Estimates, from a fitted model

# ML-estimated lattice constant a [angstroms]; ML-estimated shear modulus [gigapascals]
YTiAg (P-62m) is 6.35 30.5
hexagonal Yb10RuGa3 (#194) is 9.21 20.0
Pd0.9Ir0.1 (Fm-3m) is 6.89 57
rhombohedral CdSi2W2Cl6O6 (#148) is 8.31 18.5
cubic EuV4P12 (#204) is 8.74 89
hexagonal LaV6Si6 (#191) is 5.890 111
hexagonal NdRhMg (#189) is 7.74 24.8
cubic Ca0.96Dy0.04Rh2 (#227) is 7.95 50
DyHPd (P-62m) is 6.124 32.4
MnCoGePd (F-43m) is 6.210 48.1
Ba3Se9W2 (R-3c) is 11.03 10.8
hexagonal LiDySi (#189) is 6.54 53
tetragonal La0.2Tb0.8In5Rh (#123) is 4.605 40.8
tetragonal Tb0.92Y0.08RhIn5 (#123) is 4.570 41.3
hexagonal GdInRu (#189) is 6.97 41.9
Tb2Ru2O7 (Fd-3m) is 10.55 84
V0.5Ti0.5Se2 (P-3m1) is 3.442 20.7
hexagonal TlSi3IO9 (#188) is 7.44 29.4
tetragonal YFe2B2C (#139) is 3.555 89
hexagonal Gd0.84Y0.16PtMg (#189) is 7.68 30.7
AuIrY (P63mc) is 6.62 53
cubic BaMn4Zn3O12 (#204) is 7.63 74
tetragonal AsH2N (#82) is 6.68 7.8
tetragonal Eu0.88Lu0.12VO4 (#141) is 7.64 47.7
tetragonal TmRh2IO4 (#123) is 4.016 42.0
hexagonal LaMgGe (#194) is 4.713 41.4
rhombohedral Sr3InAlO6 (#167) is 7.05 56
hexagonal SrBe2BO3F3 (#173) is 7.45 47.4
Rb2Ti0.25Sn0.75Br6 (Fm-3m) is 11.22 6.3
tetragonal Dy5Os3 (#140) is 8.88 33.0
MnMo2F12 (I-42d) is 6.70 11.2
rhombohedral ErBaAlO4 (#166) is 5.230 62